At the ML-hybrid DFT (HSE06) level, the (001) surface of C8H16N6S2 (space group C2/c) (from the bulk band edges) shows an ionization energy of 6.05 eV.